Estimates, from a fitted model

For each compound: ML-estimated elastic constant c33 [GPa]; ML-estimated volume per atom [Å³]; ML-estimated Debye characteristic temperature [K]
ZnN | 230 11.24 447
NiBrF (P4/nmm, no. 129) | 38 17.58 241
Ce2TeCl4 | 72 27.3 217
Ca2GePbN4 | 150 14.77 376
Ce4Hg3 | 68 29.4 137
LuCu2Ni2C | 250 12.45 300
InAsO4 | 160 12.81 395
AlVO4 | 210 11.49 645
YbCo3 | 210 14.24 256
HoZn2B2Te (I4/mmm, no. 139) | 120 16.41 325
NiPdCd | 200 14.85 265
Li5LaGaFeO7 | 200 10.30 542
YbSi2 | 150 18.34 355
Cs3NiHgI4Br3 | 22 40.1 101
S2O (P63/mmc, no. 194) | 23 21.9 193
La3Co18.85Sc10.15Ga4Au10 | 190 16.22 271